# A fitted model's guesses for real and hypothetical materials (not calculations)

## NdY7ThNi25 (space group I4/mmm)
ML-DFT-r2SCAN results
remark: 4f moments left out
modulus of the electron spin polarization P(EF): 32 %

## Hg₄CoTa₂NbO₁₂ (space group R-3m, #166)
ML-DFT-r2SCAN results
modulus of the electron spin polarization P(EF): 28 %